Task: estimate the ML-HSE06 hybrid DFT result for Ba1 C8 Ca6 O24 Ra1 in Pm.
Answer: electronic permittivity 2.66

Q: What does ML-r2SCAN meta-GGA give for Ge(TeO3)2 in P21/c?
A: The electronic permittivity is 3.64.

Q: What does ML-HSE06 hybrid DFT give for PbAu2S2 in I41/amd?
A: The electronic permittivity is 8.8.

Q: What does ML-r2SCAN meta-GGA give for Cu2 Hf3 O14 Ra4 Si1 in Immm?
A: The electronic permittivity is 4.61.

Q: What does ML-HSE06, on the structure from r²SCAN give for MgV2O6 in P-1?
A: The electronic permittivity is 4.08.

Task: estimate the ML-HSE06 hybrid DFT result for Bi3 Br3 Ca2 O9 Si2 in Pbcm.
Answer: electronic permittivity 3.92

Task: estimate the ML-r2SCAN meta-GGA result for Ga3 N5 Y2 in Imm2.
Answer: electronic permittivity by r2SCAN 6.56

Q: What does ML-r²SCANh give for Al12 C12 Gd2 Li3 Lu1 in Pccm?
A: The electronic permittivity is 8.6.

Task: estimate the ML-r2SCAN meta-GGA result for F6 Ir1 Tl3 in Immm.
Answer: electronic permittivity 3.46

Q: What does ML-r²SCAN+U and HSE06 give for Hf1 Ni2 O6 in Cm?
A: The electronic permittivity is 7.06.

Task: estimate the ML-r²SCAN and r²SCAN+rVV10 result for Ga2SbP in P-4m2.
Answer: electronic permittivity 12.4

Q: What does ML-HSE06 hybrid DFT give for palmierite-type Ba3P2O8?
A: The electronic permittivity is 3.00.